| compound | symmetry | system | theory | percent 4-phonon contribution to τ⁻¹ of heat-carrying phonons |
|---|---|---|---|---|
| calcium gallium manganese oxide (CaGa2MnO6) | #146 | 300 K | ML-r2SCAN+U | 5.77 |
| BGaO4Sn | #62 | 300 K | ML-r2SCAN | 4.75 |
| P2Rb2S7Y | #26 | 300 K | ML-r2SCAN+rVV10 | 16.4 |
| calcium cobalt bismuth oxide (Ca3CoBiO6) | #2 | 300 K | ML-r2SCAN+U | 11.2 |
| InHf3N5 | P21/m | at 300 K | ML-r2SCAN | 10.4 |
| KLiS2SeZr | #11 | 300 K | ML-r2SCAN | 12.4 |
| scandium tin selenide (Sc2SnSe4) | #12 | 300 K | ML-r2SCAN+rVV10 | 13.4 |
| Br2Ca2N2Sn | #164 | 300 K | ML-r2SCAN | 7.5 |
| magnesium iron yttrium oxide (Mg2FeYO6) | #146 | 300 K | ML-r2SCAN+U | 3.69 |
| manganese scandium mercury oxide (MnSc2HgO6) | #1 | 300 K | ML-r2SCAN+U | 7.2 |
| potassium scandium selenide (KScSe2) | #166 | 300 K | ML-r2SCAN+rVV10 | 10.5 |
| AsScSe3 | #5 | 300 K | ML-r2SCAN+rVV10 | 6.7 |
| GaAl4P5 | Imm2 | at 300 K | ML-r2SCAN | 5.9 |
| neptunium chromium oxide (NpCrO4) | #141 | 300 K | ML-r2SCAN+U | 3.82 |
| HoScO3 | Pnma | at 300 K | ML-r2SCAN | 22.1 |
| thallium lutetium tantalum oxide (TlLu7Ta8O32) | #5 | 300 K | ML-r2SCAN | 6.7 |
| Bi4CoIn2Pd2Rh3Zr6 | #12 | 300 K | ML-r2SCAN | 3.88 |
| magnesium iron ruthenium oxide (Mg2FeRuO6) | #146 | 300 K | ML-r2SCAN+U | 3.63 |
| As2MgO5 | #63 | 300 K | ML-r2SCAN+U | 16.2 |
| ordered Zn0.75Hg0.25O | #31 | 300 K | ML-r2SCAN | 18.4 |
| Mn2Zn3SbO9 | C2/c | at 300 K | ML-r2SCAN+U | 7.1 |
| MgMn2O8P2 | #2 | 300 K | ML-r2SCAN+U | 8.7 |
| potassium scandium oxide (K3ScO3) | #198 | 300 K | ML-r2SCAN | 11.1 |
| CuMg2O8P2 | #14 | 300 K | ML-r2SCAN | 5.13 |